Approximate values: calculated results with some random noise added.

In the approximate r2SCAN description of a complex of a substitutional tin impurity at the zinc site and a substitutional tin impurity at the zinc site in ZnO (remark: at or just beyond a band edge in HSE06), the (2+/0) CTL above the VBM is 1.7 eV.
We report the approximate HSE06 interfacial segregation energy relative to bulk GaN for Cl as an interstitial at the interface of Al0.25Ga0.75N on GaN(0001) (2.85×10¹⁴ per cm²) (remark: a nearly equal site gives another shift) as -0.1 eV.
Here the conduction-band edge of CdS0.8125Se0.0625Te0.125 above that of CdS for the CdS/CdS0.8125Se0.0625Te0.125 heterojunction (substrate: InP(001)) is given by approximate HSE06 with spin–orbit coupling as about -0.13 eV.
Approximate r2SCAN puts the unrelaxed W_sep for W3Ta in contact with HfO2 (remark: a learned potential made the glass) at about 3.07 J/m^2.
If approximate r2SCAN is used for substitutional P on Ge or Si sites at the Si0.5Ge0.5/Ge(001) interface (1.55×10¹⁴ per cm²) (remark: the alloy is an ordered stand-in), the resulting segregation energy from bulk Ge is -0.15 eV.
Property: work of separation W_sep; system: AlInAs2 (001) [zincblende (100)] deposited on ZnSnSb2 (100); approximate r²SCAN+rVV10 value: 1.0 J/m^2.
Approximate r2SCAN | Al on Hf's site next to N on O's site in HfZrO4 (Pc, an ordered alloy) (remark: the host may rearrange around Al_Hf–N_O(+6); Al_Hf–N_O(+6) may not be converged; Al_Hf–N_O(+4) has rearranged away from the named sites) | (6+/4+) CTL above the VBM | about -0.11 eV
Method: approximate HSE06; property: Eb for neutral defects (positive = bound); structure: a complex of a substitutional iron impurity at the gallium site and the gallium vacancy in GaN; value: 0.4 eV.
The entry for a complex of a substitutional nitrogen impurity at the oxygen site and a substitutional yttrium impurity at the lanthanum site in A-type La2O3 records the approximate r2SCAN Eb for (N_O–Y_La)′ formed from N_O′ + Y_La^{×} (positive = bound) as 0.2 eV.
Note on the Al0.25Ga0.75N/Al0.5Ga0.5N heterojunction (substrate: AlN(0001)): conduction-band edge of Al0.5Ga0.5N above that of Al0.25Ga0.75N with approximate HSE06 with spin–orbit coupling is about 0.38 eV.
Question: For a complex of a substitutional phosphorus impurity at the silicon site and a substitutional titanium impurity at the hafnium site in zircon-type HfSiO4, what is the (0/-) CTL above the VBM in approximate HSE06? Answer: 5.89 eV.
Here the segregation energy from bulk Si for the Na interstitial at the interface between the Si layer and the underlying Si0.75Ge0.25(001) (1.66×10¹⁴ per cm²) (remark: the alloy is an ordered stand-in) is given by approximate r2SCAN as -0.11 eV.
Note on Y on Zr's site next to a vacancy of O in ZrSiO4 (I41/amd): metastable (+/0) CTL above the VBM with approximate r2SCAN is about 2.4 eV.
What does approximate r2SCAN give for the (-/2-) CTL above the VBM of B on Si's site next to C on N's site in beta-Si3N4 (P63/m)? about 2.5 eV.
Entry for a complex of a substitutional lithium impurity at the zinc site and a substitutional sodium impurity at the zinc site in ZnO (remark: a level of Li_Zn(0) may be missing; Li_Zn probably holds its hole too weakly here; a level of Na_Zn may be missing): approximate HSE06 Eb for neutral defects (positive = bound) = about 0.33 eV.
The approximate r2SCAN number for the grain boundary segregation energy for the lowest-energy site of Bi in the Ti matrix (T = 450 K) is about -0.55 eV.
